Approximate values from a learned model (not calculations):

ML-r²SCAN gives Ba2Cu6As3 [P-62m] an interband part of Im ε(ω) at a photon energy of 1.5 eV of 11.
ML-r²SCAN predicts that NbWSe3 [P21/m] has an interband part of Im ε(ω) at a photon energy of 1.5 eV of 9.
ML-r²SCAN+rVV10 predicts that Ba2La3Se6 [C2/m] has an interband part of Im ε(ω) at a photon energy of 1.5 eV of 0.24.
ML-r²SCAN predicts that La5Bi2C [Pbam] has an interband part of Im ε(ω) at a photon energy of 1.5 eV of 14.